Estimated by a model fitted to DFT

ML-r2SCAN predicts that the +2 state of Ag on interstitial sites in La2O3 (P-3m1) (hexagonal) has a hopping barrier for long-range diffusion of 1.14 eV.
ML-r2SCAN predicts that mobile interstitial Hf in the +4 charge state in LaAlO3 (rhombohedral) has a migration energy of 2.87 eV.
ML-predicted r2SCAN gives mobile interstitial Pd carrying total charge 0 in HfO2 (polar orthorhombic) an energy barrier for diffusion (excluding formation) of 1.2 eV.
ML-estimated r2SCAN gives Si atom at an interstitial site carrying total charge 0 in ZrO2 (monoclinic) a rate-limiting migration barrier of 2.26 eV.
ML-r2SCAN predicts that Ca_i in charge state +2 in 3C-SiC has a migration enthalpy of 2.18 eV.
surrogate r2SCAN predicts that B on interstitial sites in the -1 charge state in wurtzite GaN has a rate-limiting migration barrier of 1.63 eV.
estimated r2SCAN gives Ag in interstitial configuration carrying total charge +1 in C (Fd-3m) (diamond-cubic) a migration energy of 3.93 eV.
ML-predicted r2SCAN gives Bi on interstitial sites in the -1 charge state in bulk 2H-MoS2 a diffusion barrier of 1.26 eV.